Estimates for ideal, clean interfaces

Ti₈Se₃ (001) (C2/m) on Cu (110) (Fm3̄m) by ML-r2SCAN+rVV10 => work of separation 2.78 J/m²
TiSe₂ (0001) (P3̄m1) on PtGe (101) (Pnma) by ML-r2SCAN+rVV10 => work of separation 0.82 J/m²
P21/m MoTe2(001) on P63/mcm Mn5Ge3(10-10) by ML-r2SCAN+rVV10 => work of separation 0.76 J/m²
Pm-3m AuZn(110) on P63/mmc LiO(10-10) by ML-r2SCAN+rVV10 (remark: this method failed a lab check: work of separation) => work of separation 1.35 J/m²
Ni(001) on Li3PO4(110) (lithiophosphate structure) by ML-r2SCAN+rVV10 (remark: this method failed a lab check: a work of adhesion's change between two substrates) => work of separation 0.72 J/m²
Os (101̄0) (P6₃/mmc) on ZnGa₂O₄ (100) (Fd3̄m) by ML-r2SCAN+rVV10 (remark: this method failed a lab check: work of separation) => work of separation 2.14 J/m²
Sn (110) (I4₁/amd) on ZrRh₃ (100) (Pm3̄m) by ML-r2SCAN+rVV10 => work of separation 3.65 J/m²
Ti₅Se₄ (100) (I4/m) on Gd₃Ga₅O₁₂ (110) (Ia3̄d) by ML-r2SCAN+rVV10 (remark: this method failed a lab check: work of separation) => work of separation 1.33 J/m²